Estimated by a model fitted to DFT

| Compound | Functional | Remark | Work of interfacial separation [J/m^2] |
|---|---|---|---|
| hexagonal MnSb(10-10) with a cubic Al(111) overlayer | surrogate r²SCAN+rVV10 | - | 1.36 |
| tetragonal Gd₂BiO₂(101) with a cubic NbRh₃(100) overlayer | surrogate r²SCAN+rVV10 | - | 2.36 |
| hexagonal SrAs(10-10) with a hexagonal Y₅Ge₃(10-10) overlayer | surrogate r²SCAN+rVV10 | this method failed a lab check: work of separation | 2.4 |
| cubic Cu₃TaS₄(110) with an orthorhombic Ca₃GeO(121) overlayer | surrogate r²SCAN+rVV10 | - | 1.47 |
| P63/mmc Ta2AlC(0001) on F-43m InSb(100) | surrogate r²SCAN+rVV10 | this method failed a lab check: work of separation | 2.74 |
| rhombohedral Pt₃Te₄(0001) with a tetragonal TiAl(110) overlayer | surrogate r²SCAN+rVV10 | - | 1.49 |
| cubic PrB₆(111) with an orthorhombic Cu₃Ge(100) overlayer | surrogate r²SCAN+rVV10 | - | 1.71 |
| trigonal Ni₂In₃(01-11) with an orthorhombic WTe₂(001) overlayer | surrogate r²SCAN+rVV10 | - | 0.73 |
| cubic ScAl₃(110) with a tetragonal CoPt(100) overlayer | surrogate r²SCAN+rVV10 | - | 4.01 |
| Fm-3m YN(100) on Fm-3m RbCl(100) | surrogate r²SCAN+rVV10 | - | 0.26 |
| Pm-3m NbRh3(100) on Fm-3m Al(110) | surrogate r²SCAN+rVV10 | - | 5.28 |
| hexagonal WC(10-10) with a cubic Fe₃Si(100) overlayer | surrogate r²SCAN+rVV10 | - | 6.02 |